Machine-learning estimates, not calculations

Mg (10-10) (P63/mmc)/TiGa3 (112) (I4/mmm)
functional: surrogate r²SCAN+rVV10
ideal work of separation: 1.73 J m-2

Tl (0001) coating on ReO3 (110)
functional: surrogate r²SCAN+rVV10
remark: this method has passed no lab check, and failed one on pairs that react
ideal work of separation: 0.72 J m-2

SrGa4 (101) (I4/mmm)/TaB2 (10-11) (P6/mmm)
functional: surrogate r²SCAN+rVV10
ideal work of separation: 2.15 J m-2

P63/mmc PtSb(10-11) on Fm-3m Ir(100)
functional: surrogate r²SCAN+rVV10
ideal work of separation: 3.28 J m-2

P4/mmm FePt(001) on Fm-3m PtSn2(110)
functional: surrogate r²SCAN+rVV10
ideal work of separation: 2.88 J m-2

NdCd (110) (Pm-3m)/CdCl2 (0001) (R-3m)
functional: surrogate r²SCAN+rVV10
remark: this method failed a lab check: work of separation
ideal work of separation: 0.7 J m-2

LaH2 (110) (Fm-3m)/GaAs (110) (F-43m)
functional: surrogate r²SCAN+rVV10
remark: this method failed a lab check: work of separation
ideal work of separation: 1.82 J m-2

ZnSb2O6 (100) (P42/mnm)/ScPtSb (110) (F-43m)
functional: surrogate r²SCAN+rVV10
ideal work of separation: 2.74 J m-2

C2/c BiVO4(11-1) on P-1 Ca2V2O7(001)
functional: surrogate r²SCAN+rVV10
ideal work of separation: 0.64 J m-2

V (110) coating on MoO2 (−101)
functional: surrogate r²SCAN+rVV10
remark: this method has passed no lab check, and failed one on pairs that react
ideal work of separation: 4.62 J m-2

Pm-3m LiTl(110) on Pnnm FeSe2(001)
functional: surrogate r²SCAN+rVV10
remark: this method failed a lab check: work of separation
ideal work of separation: 1.3 J m-2

Cmcm ScGe(111) on Fm-3m PrH2(110)
functional: surrogate r²SCAN+rVV10
ideal work of separation: 1.3 J m-2